Estimated by a model fitted to DFT

ZrRh<sub>3</sub>(100) (Pm-3m)/Cu<sub>3</sub>TaSe<sub>4</sub>(110) (P-43m) / estimated r2SCAN+rVV10 (remark: this method failed a lab check: work of separation) / work of separation 2.2 J/m²
Co(110) (Fm-3m)/IrSi(011) (Pnma) / estimated r2SCAN+rVV10 / work of separation 3.8 J/m²
CuAu(110) (P4/mmm)/ThRh<sub>3</sub>(100) (Pm-3m) / estimated r2SCAN+rVV10 / work of separation 3.5 J/m²
Be(0001)–Pd<sub>2</sub>Si(0001) interface / estimated r2SCAN+rVV10 (remark: this method has passed no lab check, and failed one on pairs that react) / work of separation 2.9 J/m²
Ni<sub>2</sub>Ge(101) (Pnma)/Ti<sub>3</sub>B<sub>4</sub>(001) (Immm) / estimated r2SCAN+rVV10 / work of separation 3.9 J/m²
P-6m2 NbN(10-11) on I4/mmm Pt2Si(101) / estimated r2SCAN+rVV10 / work of separation 3.4 J/m²
ZrRu(111) (Pm-3m)/NbB<sub>2</sub>(0001) (P6/mmm) / estimated r2SCAN+rVV10 / work of separation 4.8 J/m²
SrNbO<sub>3</sub>(100) (Pnma)/Sr<sub>2</sub>Nb<sub>2</sub>O<sub>7</sub>(010) (Cmc2<sub>1</sub>) / estimated r2SCAN+rVV10 (remark: this method failed a lab check: work of separation) / work of separation 2.7 J/m²
NbN(10-10) (P-6m2)/TeO<sub>2</sub>(101) (P4<sub>1</sub>2<sub>1</sub>2) / estimated r2SCAN+rVV10 (remark: this method failed a lab check: work of separation) / work of separation 0.7 J/m²
BaTe<sub>3</sub>(001) (P-42<sub>1</sub>m)/GeSe(001) (Pnma) / estimated r2SCAN+rVV10 / work of separation 0.3 J/m²
Zn(0001)–B-terminated Mo<sub>2</sub>B(001) interface / estimated r2SCAN+rVV10 (remark: this method has passed no lab check, and failed one on pairs that react) / work of separation 2.3 J/m²
ZnAl<sub>2</sub>O<sub>4</sub>(110) (Fd-3m)/BaZrO<sub>3</sub>(110) (Pm-3m) / estimated r2SCAN+rVV10 / work of separation 2.9 J/m²
SrNbO<sub>3</sub>(010) (Pnma)/Sr<sub>2</sub>TiO<sub>4</sub>(001) (I4/mmm) / estimated r2SCAN+rVV10 (remark: this method failed a lab check: work of separation) / work of separation 3 J/m²
GeTe(11-20) (R3m)/PbO(100) (Pbcm) / estimated r2SCAN+rVV10 / work of separation 0.3 J/m²
YGa<sub>2</sub>(11-20) (P6/mmm)/Nb<sub>2</sub>Se<sub>3</sub>(10-1) (P2<sub>1</sub>/m) / estimated r2SCAN+rVV10 / work of separation 0.9 J/m²
Ti<sub>2</sub>GaC(0001) (P6<sub>3</sub>/mmc)/SnS<sub>2</sub>(0001) (P-3m1) / estimated r2SCAN+rVV10 (remark: this method failed a lab check: work of separation) / work of separation 4.1 J/m²